amorphous Pr2O3 on GaN | ML-r2SCAN with hybrid band edges (remark: a learned potential made the glass; this method failed a lab check; 4f levels left out) | conduction band offset (Pr2O3 minus GaN) 1.4 eV
Er0.6Zr0.4O1.7/4H-SiC interface | ML-r2SCAN with hybrid band edges (remark: a learned potential made the glass; this method failed a lab check; 4f levels left out) | conduction band offset (Er0.6Zr0.4O1.7 minus 4H-SiC) 0.3 eV